ML estimates for real and hypothetical materials (not calculations)

At the ML-DFT-HSE06 level, Mg_{Sc} in trigonal CF₂Sc₂ in P-3m1 (remark: further charges may be stable) shows a transition level above valence band (0/-1) of 0.39 eV.
According to ML-r²SCAN with HSE06 band edges, v_{Si} in triclinic Rh₂Se₅Si in P-1 (remark: further charges may be stable) has a transition level above valence band (0/-1) of 0.56 eV.
At the ML-r²SCAN with HSE06 band edges level, K_{Ba} in rhombohedral barium strontium tungsten oxide Ba₂SrWO₆ in R-3 (remark: further charges may be stable) shows a transition level above valence band (0/-1) of 1.09 eV.
At the ML-r²SCAN+rVV10 with HSE06 band edges level, As on Se's site in CuIn3Se5 in P1 (remark: further charges may be stable) shows a transition level above valence band (0/-1) of 0.42 eV.